Crystal & Symmetry & Method & Result \\
\hline
Y$_2$SnP (0 0 1) & C2, no. 5 & an ML model of the study of adsorption in HSE06+D4 (starting from r2SCAN's structures) & adsorption energy of O by HSE06+D4 -1.74 eV \\
CaHgSn$_2$P$_2$ (1 1 0) & I4/mmm, no. 139 & ML-r²SCAN & adsorption energy of H by r2SCAN -0.16 eV \\
TaMn$_4$Al$_{27}$ (0001) & R3m, no. 160 & ML-RPBE & adsorption energy of C by RPBE 1.99 eV \\
Ba$_3$LaSi$_4$ (0 0 1) & Pnma, no. 62 & ML-r²SCAN & adsorption energy of CO by r2SCAN -1.42 eV \\
ScAg$_6$Zn$_5$ (0 1 0) & Cmmm, no. 65 & ML-r²SCAN & adsorption energy of OOH by r2SCAN 2.88 eV \\
ZrFe$_2$Pd$_8$ (1 1 -3) & C2/m, no. 12 & ML-r²SCAN & adsorption energy of S by r2SCAN -2.06 eV \\
La$_3$InO$_6$ (1 1 1) & Ia-3, no. 206 & ML-RPBE & adsorption energy of N by RPBE 1.99 eV \\
Ru$_2$Ni$_3$P$_3$ (0 0 1) & I4/mmm, no. 139 & an ML model of the study of adsorption in HSE06+D4 (starting from r2SCAN's structures) & adsorption energy of O by HSE06+D4 0.40 eV \\